Estimates, from a fitted model

For each compound: ML-estimated electronic dielectric constant; ML-estimated linear thermal expansion coefficient [10⁻⁶/K]; ML-estimated shear modulus [GPa]
TeV0.02Yb0.98: 7.4 15 27
Cr0.25La0.75O2: 4.4 10 40
Cs3DyS3: 3.8 24 9
NaGd(MoO4)2: 4.0 13 30
TaFe0.64Ba0.5Te3: 17 16 21
RbB3: 6.8 16 50
ScI3: 4.8 25 9
LiF2: 2.5 29 19
Cd8Sn3Hg2Te13: 12 12 14
Ba3CuSb2O9: 4.0 11 47
CaCu3Si4O12: 3.3 6.8 73
PbZr0.2Sn0.8O3: 5.4 7.9 56
BaZr0.32Ti0.68O3: 5.1 9 90
CdY2Te4: 7.5 9 16
Si2SeCoO6: 3.0 11 44
NiBi2O4: 5.4 12 30